Crystal; Symmetry; Theory; Result
CdNbO3F; No. 62; ML-r²SCAN+rVV10, averaged at 300 K; mean hole mass 4.8 mₑ
PmNi2O4; No. 15; ML-r²SCAN+U; hole mass 4.8 m_e
MgSe (magnesium selenide); No. 225; ML-HSE06 with spin-orbit coupling where it matters, averaged at 300 K, over all directions; mean hole mass in HSE06 0.81 mₑ
CaWON2; No. 145; ML-r2SCAN meta-GGA; hole mass 1.71 m_e
Lu2ZnSe4; No. 227; ML-r2SCAN meta-GGA; hole mass 0.71 m_e
K2SrGeB3H15; Pmm2; ML-r2SCAN meta-GGA; hole mass 2.50 m_e
TlAg2RhF8; No. 10; ML-r2SCAN meta-GGA; hole mass 5.8 m_e
Ag3PbF7; No. 8; ML-r2SCAN meta-GGA; hole mass 10.6 m_e
Na3Al8Bi5Te2Au2; No. 53; ML-r²SCAN+rVV10; hole mass 0.42 m_e
Ag2BiNbO6; No. 146; ML-r2SCAN meta-GGA; hole mass 3.5 m_e
Be4TeO7; No. 216; ML-r2SCAN meta-GGA; hole mass 2.33 m_e
DyInI3Br; No. 14; ML-r²SCAN+rVV10; hole mass 1.28 m_e